Machine-learning estimates, not calculations

[ML-predicted r²SCAN] θ-Al2O3, Cu interstitial migration, 2+ charge state: migration barrier = 0.33 eV